1. Li8Te3WO16 [No. 1]: ML-DFT-r2SCAN shear modulus G 55 GPa
2. Y2ScP2 [P4/mbm]: ML-DFT-r2SCAN shear modulus G 63 GPa
3. magnesium cobalt boride (MgCo4B4) [No. 137]: ML-DFT-r2SCAN shear modulus G 112 GPa
4. magnesium zinc sulfide (MgZn7S8) [No. 121]: ML-DFT-r2SCAN shear modulus G 32.7 GPa